# Values estimated by a neural network for real and hypothetical materials (not calculations)

ML-DFT-r2SCAN predicts that the (001) surface of Mo2O3(PO4)2 (P21/m) has an average surface stress (f<sub>xx</sub> + f<sub>yy</sub>)/2 (positive in tension) of 0.3 N/m.
ML-r2SCAN+rVV10 predicts that the (001) surface of BaSrMgSe3 (Pnma) has an average surface stress (f<sub>xx</sub> + f<sub>yy</sub>)/2 (positive in tension) of 0.0 N/m.
ML-DFT-r2SCAN gives Ti<sub>5</sub>NbMn<sub>4</sub>(001) (P4/mmm, No. 123) an average surface stress (f<sub>xx</sub> + f<sub>yy</sub>)/2 (positive in tension) of 1.0 N/m.
ML-r2SCAN+rVV10 gives GaP(100) (F-43m, No. 216) an average surface stress (f<sub>xx</sub> + f<sub>yy</sub>)/2 (positive in tension) of -0.2 N/m.
ML-DFT-r2SCAN gives BiAu(111) (Pm-3m, No. 221) an average surface stress (f<sub>xx</sub> + f<sub>yy</sub>)/2 (positive in tension) of 1.0 N/m.
ML-DFT-r2SCAN predicts that CaRh<sub>2</sub>Tl<sub>2</sub>N(131) (C2/m, No. 12) has an average surface stress (f<sub>xx</sub> + f<sub>yy</sub>)/2 (positive in tension) of 1.1 N/m.
ML-DFT-r2SCAN gives CaAuP(0001) (P6<sub>3</sub>/mmc, No. 194) an average surface stress (f<sub>xx</sub> + f<sub>yy</sub>)/2 (positive in tension) of -0.3 N/m.
ML-DFT-r2SCAN gives Bi<sub>6</sub>RuO<sub>12</sub>(01-1) (P-1, No. 2) an average surface stress (f<sub>xx</sub> + f<sub>yy</sub>)/2 (positive in tension) of 0.3 N/m.
ML-r2SCAN+rVV10 gives RbP<sub>15</sub>(001) (P-1, No. 2) an average surface stress (f<sub>xx</sub> + f<sub>yy</sub>)/2 (positive in tension) of 0.0 N/m.
ML-DFT-r2SCAN predicts that the (110) surface of Rb2AlF5 (P4/mmm) has an average surface stress (f<sub>xx</sub> + f<sub>yy</sub>)/2 (positive in tension) of 0.1 N/m.
ML-DFT-r2SCAN predicts that TiAgZn(101) (Pnma, No. 62) has an average surface stress (f<sub>xx</sub> + f<sub>yy</sub>)/2 (positive in tension) of 1.0 N/m.
ML-DFT-r2SCAN gives MgCoGa<sub>4</sub>(100) (Pmma, No. 51) an average surface stress (f<sub>xx</sub> + f<sub>yy</sub>)/2 (positive in tension) of 1.2 N/m.